Task: estimate the ML-DFT-r2SCAN result for La₃Mg₁₅Al₃Ge₂B₆Ir [P-62m].
Answer: single-crystal elastic constant C13 35 GPa

Q: What does ML-DFT-r2SCAN give for Ac2Mg(SO4)2(TeO3)2 [P-1]?
A: The single-crystal elastic constant C13 is 31 GPa.